Machine-learning estimates for real and hypothetical materials:

ML-r2SCAN run on tetragonal LaCu2GeAs (space group I4mm, #107) finished: optical absorption per unit volume of a small spherical particle in water between 400 and 700 nm = 14 μm²/μm³
ML-r2SCAN run on monoclinic Pd11In5 (space group P2/m, #10) finished: optical absorption per unit volume of a small spherical particle in water between 400 and 700 nm = 21 μm²/μm³
ML-r2SCAN run on orthorhombic Cu2PtS4 (space group Imma, #74) finished: optical absorption per unit volume of a small spherical particle in water between 400 and 700 nm = 17 μm²/μm³
ML-r2SCAN run on orthorhombic Ba3Na2In9 (space group Immm, #71) finished: optical absorption per unit volume of a small spherical particle in water between 400 and 700 nm = 14 μm²/μm³
ML-r2SCAN run on orthorhombic Mg2Au8Al (space group Immm, #71) finished: optical absorption per unit volume of a small spherical particle in water between 400 and 700 nm = 20 μm²/μm³
ML-r2SCAN run on tetragonal Sc3TiRu4 (space group P4/mmm, #123) finished: optical absorption per unit volume of a small spherical particle in water between 400 and 700 nm = 11 μm²/μm³
ML-r2SCAN run on orthorhombic Ti2GaSi (space group Pmm2, #25) finished: optical absorption per unit volume of a small spherical particle in water between 400 and 700 nm = 14 μm²/μm³
ML-r2SCAN run on tetragonal RaNd2ScO (space group P4/mmm, #123) finished: optical absorption per unit volume of a small spherical particle in water between 400 and 700 nm = 25 μm²/μm³
ML-r2SCAN+rVV10 run on tetragonal Ag4LaSe5 (space group I4/mmm, #139) finished: optical absorption per unit volume of a small spherical particle in water between 400 and 700 nm = 19 μm²/μm³
ML-r2SCAN run on InSbRu2O6 (space group Cmcm) finished: optical absorption per unit volume of a small spherical particle in water between 400 and 700 nm = 9.0 μm²/μm³
ML-r2SCAN run on tetragonal SrZnSbF2 (space group I4mm, #107) finished: optical absorption per unit volume of a small spherical particle in water between 400 and 700 nm = 25 μm²/μm³
ML-r2SCAN run on tetragonal Hf4BaPt5 (space group P4/mmm, #123) finished: optical absorption per unit volume of a small spherical particle in water between 400 and 700 nm = 23 μm²/μm³
ML-r2SCAN run on rhombohedral Zr2AlFe (space group R3m, #160) finished: optical absorption per unit volume of a small spherical particle in water between 400 and 700 nm = 13 μm²/μm³
ML-r2SCAN run on orthorhombic La3V9Ag5Sb (space group Pmmm, #47) finished: optical absorption per unit volume of a small spherical particle in water between 400 and 700 nm = 14 μm²/μm³
ML-r2SCAN+rVV10 run on monoclinic Er6BiAs2S3 (space group C2/m, #12) finished: optical absorption per unit volume of a small spherical particle in water between 400 and 700 nm = 14 μm²/μm³
ML-r2SCAN run on hexagonal Fe5TiSn3 (space group P6_3/mcm, #193) finished: optical absorption per unit volume of a small spherical particle in water between 400 and 700 nm = 15 μm²/μm³
ML-r2SCAN run on tetragonal CaNbYMn2 (space group I-4m2, #119) finished: optical absorption per unit volume of a small spherical particle in water between 400 and 700 nm = 18 μm²/μm³
ML-r2SCAN run on tetragonal SrPdAlGe2 (space group I-4m2, #119) finished: optical absorption per unit volume of a small spherical particle in water between 400 and 700 nm = 13 μm²/μm³
ML-r2SCAN run on Co2LiSe4 (space group Fd-3m) finished: optical absorption per unit volume of a small spherical particle in water between 400 and 700 nm = 18 μm²/μm³
ML-r2SCAN run on cubic VRu8Si7 (space group Pm-3m, #221) finished: optical absorption per unit volume of a small spherical particle in water between 400 and 700 nm = 9 μm²/μm³
ML-r2SCAN run on trigonal Hf5Co12AgAu6 (space group P-3, #147) finished: optical absorption per unit volume of a small spherical particle in water between 400 and 700 nm = 13 μm²/μm³
ML-r2SCAN run on orthorhombic YZn2GaRu (space group Imm2, #44) finished: optical absorption per unit volume of a small spherical particle in water between 400 and 700 nm = 18 μm²/μm³
ML-r2SCAN run on tetragonal Tm2Ag2Al (space group P4/mbm, #127) finished: optical absorption per unit volume of a small spherical particle in water between 400 and 700 nm = 23 μm²/μm³
ML-r2SCAN+rVV10 run on Zr8AlGa3N16 (space group R-3m) finished: optical absorption per unit volume of a small spherical particle in water between 400 and 700 nm = 4.5 μm²/μm³